Approximate values: calculated results with some random noise added.

As for a Σ5(310) rhodium grain boundary with boron occupying interstitial position 1, the segregation energy per defect with approximate r2SCAN meta-GGA comes out at -0.74 eV.
For P migration by the interstitial mechanism in BN (F-43m, zinc-blende, charge +1) (remark: At the highest saddle the closed shell isn't the lowest electronic state), the migration barrier (in all three dimensions) expected from approximate HSE06 hybrid DFT is about 4.24 eV.
Approximate HSE06 hybrid DFT | Ag migration by the interstitial mechanism in SiC (P63mc, 4H, charge +1) | migration barrier (within the (0 0 1) plane) | 0.5 eV
For the tin–copper complex (Sn(Si)–Cu(i)) in diamond cubic Si (Fd-3m, no. 227), the approximate HSE06 hybrid DFT binding energy (positive if they attract) (Sn_Si(0) + Cu_i(+1) → Sn_Si–Cu_i(+1)) is 0.0 eV.
Next is a bilayer with TeO2 on top of ZrNI (remark: this method failed a lab check: barrier for holes), where approximate r2SCAN+rVV10 with HSE06 band edges puts the hole barrier from the lower sheet into the upper at 1.4 eV.
